Values estimated by a neural network.

Calculations on amorphous As₂₀S₂₅Se₂₆Te₂₉ with ML-r2SCAN with HSE06's shift (remark: a learned potential made the glass; this method failed a lab check) yield a predicted Tauc gap of 1.02 eV. Calculations on a dilute Mg solute in Al with ML-r2SCAN yield a heat of solution from its element of 0.29 eV. With ML-r2SCAN, we obtain for Rh3 Sn2 Sr1(101̄1) (P6/mmm, hexagonal) a work function of 4.01 eV. With ML-r2SCAN, we obtain for the neutral Bi vacancy in Bi2 Cu2 O5 (Pna2₁, orthorhombic) (Bi-rich) a defect formation energy of 4.43 eV.